ML-r²SCAN+rVV10 with HSE06 band edges gives a Re-for-W substitution (Re_W) in WMoSe₂O₂ (P-6m2) (remark: further charges may be stable) a (0/+) charge transition level above the VBM of 1.09 eV.

ML-r²SCAN+rVV10 gives bilayer YOCl (remark: this method failed a lab check) an ideal work of separation of 0.266 J/m2.

ML-r2SCAN gives a-(Al₂O₃)₀.₄₈₈(HfO₂)₀.₃₇₄(Y₂O₃)₀.₁₃₈ (remark: a learned potential made the glass) an ε(0) of 12.8.

ML-PBEsol gives MgAl3O (P-3m1) a K_0 of 87 GPa.